At the ML-DFT-r2SCAN level, BaCo/amorphous SiO2 (remark: a learned potential made the glass; this method failed a lab check) shows an effective work function of 2.79 eV. At the ML-DFT-r2SCAN level, Rh3La on amorphous Al2O3 (remark: a learned potential made the glass; this method failed a lab check) shows an effective work function of 3.80 eV.